Estimates for ideal, clean interfaces

hexagonal titanium diboride (10-12) with a tetragonal Ti5Si4(101) overlayer was studied in surrogate r2SCAN+rVV10, where its work of separation per unit area equals 4.14 J/m². fluorite thorium dioxide (111) with a cubic trivanadium silicide (111) overlayer was studied in surrogate r2SCAN+rVV10 (remark: this method failed a lab check: work of separation), where its work of separation per unit area equals 2.33 J/m². Within surrogate r2SCAN+rVV10, tetragonal titanium trialuminide (101) with a hexagonal tungsten carbide (10-11) overlayer is found to have a work of separation per unit area of 3.72 J/m². tetragonal tungsten disilicide (110) with a bcc niobium(111) overlayer was studied in surrogate r2SCAN+rVV10, where its work of separation per unit area equals 4.6 J/m². Pnma YScO3(001) on Fm-3m Mg2Si(110) was studied in surrogate r2SCAN+rVV10, where its work of separation per unit area equals 1.44 J/m². Within surrogate r2SCAN+rVV10, hexagonal ZrNi3(10-11) with a cubic Pd3Sn(111) overlayer is found to have a work of separation per unit area of 3.42 J/m². Within surrogate r2SCAN+rVV10, trigonal SrGeTeO6(11-22) with an orthorhombic germanium monosulfide (100) overlayer is found to have a work of separation per unit area of 0.87 J/m². P4/nmm SrTiN2(001) on Fm-3m SnF3(100) was studied in surrogate r2SCAN+rVV10, where its work of separation per unit area equals 0.75 J/m². Fd-3m SrPd2(100) on P4/mmm TaRu(101) was studied in surrogate r2SCAN+rVV10, where its work of separation per unit area equals 2.97 J/m². Within surrogate r2SCAN+rVV10, tetragonal yttrium disilicide (101) with a monoclinic Ni3Sn4(100) overlayer is found to have a work of separation per unit area of 2.93 J/m². Fdd2 Y3Ge5(001) on Fd-3m SrPd2(100) was studied in surrogate r2SCAN+rVV10, where its work of separation per unit area equals 2.58 J/m². Within surrogate r2SCAN+rVV10, orthorhombic antimony trisulfide (100) with a cubic hafnium nitride (100) overlayer (remark: this method failed a lab check: work of separation) is found to have a work of separation per unit area of 1.47 J/m². hexagonal tungsten disulfide (0001) with a rhombohedral RbDyO2(10-14) overlayer was studied in surrogate r2SCAN+rVV10, where its work of separation per unit area equals 0.42 J/m². Within surrogate r2SCAN+rVV10, cubic calcium telluride (100) with a CrB-type nickel monoboride (111) overlayer (remark: this method failed a lab check: work of separation) is found to have a work of separation per unit area of 0.79 J/m². cubic lutetium monosulfide (100) with a CsCl-type YbIn(110) overlayer was studied in surrogate r2SCAN+rVV10, where its work of separation per unit area equals 1.32 J/m². Within surrogate r2SCAN+rVV10, tetragonal platinum(II) sulfide (101) with a tetragonal Ti5Si4(101) overlayer (remark: this method failed a lab check: work of separation) is found to have a work of separation per unit area of 2.8 J/m². orthorhombic Ca3VN3(001) with an α-MoGe2(100) overlayer was studied in surrogate r2SCAN+rVV10 (remark: this method failed a lab check: work of separation), where its work of separation per unit area equals 1.76 J/m². Within surrogate r2SCAN+rVV10, monoclinic zirconia(11-1) with an orthorhombic AuSn4(010) overlayer (remark: this method failed a lab check: work of separation) is found to have a work of separation per unit area of 0.56 J/m². tetragonal CuMnAs(001) with an α-Ga(100) overlayer was studied in surrogate r2SCAN+rVV10, where its work of separation per unit area equals 2.41 J/m². Within surrogate r2SCAN+rVV10, trigonal Ti6O(0001) with a ZrSi2-type hafnium digermanide (010) overlayer is found to have a work of separation per unit area of 4.57 J/m². cubic barium stannate (110) with a fcc silver(100) overlayer was studied in surrogate r2SCAN+rVV10 (remark: this method failed a lab check: work of separation), where its work of separation per unit area equals 1.12 J/m². Within surrogate r2SCAN+rVV10, rhombohedral RbTbSe2(10-11) with a hexagonal titanium(10-11) overlayer (remark: this method failed a lab check: work of separation) is found to have a work of separation per unit area of 1.48 J/m². Within surrogate r2SCAN+rVV10, orthorhombic barium metaplumbate (121) with a tantalum nitride (10-10) (P-6m2) overlayer (remark: this method failed a lab check: work of separation) is found to have a work of separation per unit area of 2.23 J/m². Within surrogate r2SCAN+rVV10, cubic germanium telluride (100) with an orthorhombic copper germanide (001) overlayer (remark: this method failed a lab check: work of separation) is found to have a work of separation per unit area of 1.26 J/m².